Within ML-r²SCAN, the ZnO(0001)/HfNi2Ga interface is found to have an areal energy density of the interface of -1.9 J/m².
Within ML-r²SCAN, the GaN(10-10)/LaC2 interface is found to have an areal energy density of the interface of 0.7 J/m².
Within ML-r²SCAN, the AlN(0001)/YPb2 interface is found to have an areal energy density of the interface of 1.3 J/m².
Pd2As on AlGaN2(0001) was studied in ML-r²SCAN, where its areal energy density of the interface equals 1.4 J/m².
the AlN(0001)/YAg interface was studied in ML-r²SCAN, where its areal energy density of the interface equals 1.2 J/m².
the BP(110)/Nb3Au2 interface was studied in ML-r²SCAN, where its areal energy density of the interface equals 1.2 J/m².
NbCr2 on Si(110) was studied in ML-r²SCAN, where its areal energy density of the interface equals 0.4 J/m².
Within ML-r²SCAN, the Ga2AsSb(001)/Hf interface is found to have an areal energy density of the interface of -0.6 J/m².
Within ML-r²SCAN, the CdS(000-1)/LaIr2 interface is found to have an areal energy density of the interface of -0.6 J/m².
Ni5Ga3 on GaP(001) was studied in ML-r²SCAN, where its areal energy density of the interface equals 1.0 J/m².
Within ML-r²SCAN, YPd3 on InAs(110) is found to have an areal energy density of the interface of 0.3 J/m².
the c-BN(001)/MoIr3 interface was studied in ML-r²SCAN, where its areal energy density of the interface equals 4.6 J/m².
the Si(111)/ZrPd3 interface, with interfacial Se was studied in ML-r²SCAN, where its areal energy density of the interface equals 0.6 J/m².
the AlSb(110)/CuAl interface was studied in ML-r²SCAN, where its areal energy density of the interface equals 1.1 J/m².
Within ML-r²SCAN, PdSi on H-terminated diamond(110) is found to have an areal energy density of the interface of 0.4 J/m².
the AlGaN2(0001)/Sc5Sn3 interface was studied in ML-r²SCAN, where its areal energy density of the interface equals -0.1 J/m².
HfRh on ZnTe(001) was studied in ML-r²SCAN, where its areal energy density of the interface equals 0.5 J/m².
the AlGaN2(0001)/NbCr2 interface was studied in ML-r²SCAN, where its areal energy density of the interface equals 1.0 J/m².
Within ML-r²SCAN, the AlP(001)/La2Sn5 interface is found to have an areal energy density of the interface of 0.3 J/m².
BePd on AlN(10-10) was studied in ML-r²SCAN, where its areal energy density of the interface equals 1.9 J/m².
Ti2In5 on Si(110) was studied in ML-r²SCAN, where its areal energy density of the interface equals 0.8 J/m².
Within ML-r²SCAN, the AlGaN2(0001)/Tm interface is found to have an areal energy density of the interface of -2.5 J/m².
the InGaP2(001)/Ti2Cu3 interface was studied in ML-r²SCAN, where its areal energy density of the interface equals -0.8 J/m².
the BAs(001)/Ir2Si interface was studied in ML-r²SCAN, where its areal energy density of the interface equals 1.0 J/m².
the ZnO(10-10)/Ni interface was studied in ML-r²SCAN, where its areal energy density of the interface equals 1.9 J/m².
Within ML-r²SCAN, NbAl3 on AlN(000-1) is found to have an areal energy density of the interface of 1.9 J/m².
Within ML-r²SCAN, the GaAs(001)/YAu interface is found to have an areal energy density of the interface of -0.5 J/m².
Within ML-r²SCAN, Hf2Si on AlGaN2(10-10) is found to have an areal energy density of the interface of 0.0 J/m².
BaSi6 on Si(001), with segregated C was studied in ML-r²SCAN, where its areal energy density of the interface equals 0.4 J/m².
Within ML-r²SCAN, the Ge(111)/VAu2 interface is found to have an areal energy density of the interface of 0.6 J/m².
Within ML-r²SCAN, the SiGe(110)/YTe interface is found to have an areal energy density of the interface of 0.4 J/m².
the AlGaN2(000-1)/SrSi interface was studied in ML-r²SCAN, where its areal energy density of the interface equals 1.0 J/m².